Estimated by a model fitted to DFT

Crystal & Space group & Case & Theory & Result \\
\hline
ferroelectric orthorhombic hafnia & - & H_i-Ti_Hf pair & ML-estimated hybrid DFT (HSE06) & pairing energy (positive = bound) for neutral pair from neutral constituents 2.26 eV \\
4H-silicon carbide & - & O_i-W_C pair & estimated hybrid DFT (HSE06) & pairing energy (positive = bound) for neutral pair from neutral constituents 2.07 eV \\
β-gallium(III) oxide & C2/m & O_i-As_O pair & surrogate hybrid DFT (HSE06) & pairing energy (positive = bound) for EF at the CBM -0.16 eV \\
alpha-quartz silicon dioxide & P3_221 & P_O-As_O pair & ML-estimated hybrid DFT (HSE06) & pairing energy (positive = bound) for As_O^- + P_O^0 -> (As_O–P_O)^- 1.46 eV \\
indium(III) phosphide & - & Sn_In-Ca_In pair & ML-estimated hybrid DFT (HSE06) & pairing energy (positive = bound) for neutral pair from neutral constituents 1.65 eV \\
HZO & Pc & Ge_Zr-Ge_Hf pair, an ordered alloy & ML-estimated hybrid DFT (HSE06) & pairing energy (positive = bound) for Ge_Hf^2- + Ge_Zr^2- -> (Ge_Hf–Ge_Zr)^4- -0.16 eV \\
sapphire (aluminum oxide) & - & N_i-Ni_Al pair & ML-predicted hybrid DFT (HSE06) & pairing energy (positive = bound) for Ni_Al^- + N_i^0 -> (Ni_Al–N_i)^- 0.65 eV \\
gallium(III) nitride & - & Fe_Ga-Cu_Ga pair & surrogate hybrid DFT (HSE06) & pairing energy (positive = bound) for Cu_Ga^- + Fe_Ga^0 -> (Cu_Ga–Fe_Ga)^- 0.28 eV \\
β-silicon nitride & - & O_i-Fe_i pair & ML-hybrid DFT (HSE06) & pairing energy (positive = bound) for EF at the CBM -0.18 eV \\
silicon & - & Be_i-Y_Si pair & ML-predicted hybrid DFT (HSE06) & pairing energy (positive = bound) for EF at midgap 1.57 eV \\
zinc-blende GaAs & F-43m & Cl on As's site next to interstitial Li & ML-hybrid DFT (HSE06) & pairing energy (positive = bound) for Cl_As^0 + Li_i^+ + 2 e⁻ -> (Cl_As–Li_i)^- 0.35 eV \\
monoclinic ZrO2 & P21/c & Si on Zr's site next to interstitial Cr & estimated hybrid DFT (HSE06) & pairing energy (positive = bound) for Si_Zr^0 + Cr_i^2+ -> (Si_Zr–Cr_i)^2+ 1.16 eV \\
HfSiO4 & I41/amd & Na on Si's site next to Sc on Si's site & surrogate hybrid DFT (HSE06) & pairing energy (positive = bound) for Na_Si^0 + Sc_Si^- -> (Na_Si–Sc_Si)^- 0.42 eV \\
bixbyite indium(III) oxide & Ia-3 & F_i-As_In pair & ML-estimated hybrid DFT (HSE06) & pairing energy (positive = bound) for As_In^2+ + F_i^0 -> (As_In–F_i)^2+ 0.33 eV \\